A fitted model's guesses

With ML-r2SCAN with spin–orbit coupling, we obtain for InSrAs (#156) a CB spin-splitting coefficient α of 0.2214 eV Å. Calculations on CeK4O4 (#63) with ML-r2SCAN with spin–orbit coupling yield a CB spin-splitting coefficient α of 0.0000 eV Å. With ML-r2SCAN with spin–orbit coupling, we obtain for C4H4ClN2NaO3 (C2/c) a CB spin-splitting coefficient α of 0.0000 eV Å. Calculations on Sc3KF10 (#51) with ML-r2SCAN with spin–orbit coupling yield a CB spin-splitting coefficient α of 0.0000 eV Å. Calculations on Sn3DyK9H2Cl19 (#2) with ML-r2SCAN with spin–orbit coupling yield a CB spin-splitting coefficient α of 0.0000 eV Å. With ML-r2SCAN with spin–orbit coupling, we obtain for C20H16Cl2 (#2) a CB spin-splitting coefficient α of 0.0000 eV Å. With ML-r2SCAN with spin–orbit coupling, we obtain for ordered LaMgGeBr0.75Cl0.25 (#156) a CB spin-splitting coefficient α of 0.1105 eV Å. With ML-r2SCAN with spin–orbit coupling, we obtain for WAlBaNaO6 (#1) a CB spin-splitting coefficient α of 0.1494 eV Å. With ML-r2SCAN with spin–orbit coupling, we obtain for Ag3Na3SbP (#14) a CB spin-splitting coefficient α of 0.0000 eV Å. Calculations on Zn2Mg8Sb2Te4AsI3 (#121) with ML-r2SCAN with spin–orbit coupling yield a CB spin-splitting coefficient α of 0.0885 eV Å. Calculations on ZrF4 (I41/amd) with ML-r2SCAN with spin–orbit coupling yield a CB spin-splitting coefficient α of 0.0000 eV Å. With ML-r2SCAN with spin–orbit coupling, we obtain for ThGaKBr6 (#2) a CB spin-splitting coefficient α of 0.0000 eV Å.